ML-hybrid DFT (HSE06) predicts that Rb2InIO6 in No. 225 has an estimated band gap of 1.34 eV.

ML-hybrid DFT (HSE06) predicts that K4Hf8Ga3AuSe6S18 in No. 162 has an estimated band gap of 1.21 eV.

ML-hybrid DFT (HSE06) predicts that Cs2SrP2O7 in No. 15 has an estimated band gap of 6.65 eV.

ML-hybrid DFT (HSE06) predicts that Rb2CdSiSe4 in No. 121 has an estimated band gap of 3.23 eV.

ML-DD-r2SCANH with spin-orbit coupling predicts that Ba2In2O5 in No. 46 has an estimated band gap of 2.98 eV.

ML-hybrid DFT (HSE06) predicts that Mg2Cr3IrSe8 in No. 212 has an estimated band gap of 1.60 eV.

ML-hybrid DFT (HSE06) gives SbSBr in No. 7 an estimated band gap of 2.54 eV.

ML-hybrid DFT (HSE06) gives In2MoN4 in No. 227 an estimated band gap of 2.43 eV.

ML-hybrid DFT (HSE06) predicts that Mg3Zr4Mn4CdO16 in No. 74 has an estimated band gap of 3.03 eV.

ML-hybrid DFT (HSE06) predicts that YHfScH2O4 in No. 15 has an estimated band gap of 4.97 eV.

ML-hybrid DFT (HSE06) predicts that PdSn4O10 in No. 31 has an estimated band gap of 2.45 eV.

ML-evGW0 gives CaMg3Zn12S16 in No. 217 an estimated band gap of 4.21 eV.

ML-hybrid DFT (HSE06) gives RbKSiO3 in No. 63 an estimated band gap of 5.41 eV.

ML-hybrid DFT (HSE06) gives NaKBe3O4 in No. 12 an estimated band gap of 5.91 eV.

ML-HSE06+D3 gives Sn8Te9 in No. 166 an estimated band gap of 0.00 eV.

ML-hybrid DFT (HSE06) gives CoIn16Ge15O48 in No. 149 an estimated band gap of 2.30 eV.

ML-hybrid DFT (HSE06) gives Na4SiINO2 in No. 7 an estimated band gap of 3.78 eV.

ML-hybrid DFT (HSE06) gives BaZnSiS4 in No. 40 an estimated band gap of 4.02 eV.

ML-hybrid DFT (HSE06) predicts that NaLiCeCl6 in No. 163 has an estimated band gap of 3.15 eV.

ML-hybrid DFT (HSE06) predicts that Bi2Ge2O7 in No. 9 has an estimated band gap of 4.11 eV.

ML-hybrid DFT (HSE06) predicts that Ba3GeO4 in No. 119 has an estimated band gap of 2.54 eV.

ML-hybrid DFT (HSE06) gives ThOsAlH2 in No. 194 an estimated band gap of 0.00 eV.

ML-hybrid DFT (HSE06) predicts that BaInGdF6 in No. 149 has an estimated band gap of 4.68 eV.

ML-hybrid DFT (HSE06) gives LiZn2AlS4 in No. 82 an estimated band gap of 4.08 eV.

ML-hybrid DFT (HSE06) gives C10H14O3S2 in No. 4 an estimated band gap of 4.83 eV.

an ML model of an optimally tuned hybrid with spin-orbit coupling gives AsSeBr in No. 62 an estimated band gap of 1.76 eV.

ML-hybrid DFT (HSE06) predicts that RbCaAsO4 in No. 63 has an estimated band gap of 5.58 eV.

ML-hybrid DFT (HSE06) gives Rb4ThO4 in No. 14 an estimated band gap of 3.02 eV.

ML-hybrid DFT (HSE06) predicts that MoS in No. 6 has an estimated band gap of 0.00 eV.

ML-hybrid DFT (HSE06) predicts that BaP2SiO8 in No. 147 has an estimated band gap of 7.81 eV.

ML-hybrid DFT (HSE06) gives BaSrSmSbO6 in F-43m (remark: 4f levels left out) an estimated band gap of 5.60 eV.

ML-hybrid DFT (HSE06) predicts that C19H15NO4 in P-1 has an estimated band gap of 3.11 eV.